compound	space group	system	method	E$_{vac}$ − E$_{F}$ [eV]
Ca2Y3Ge3	Pm	(31-1) surface	ML-r²SCAN	3.2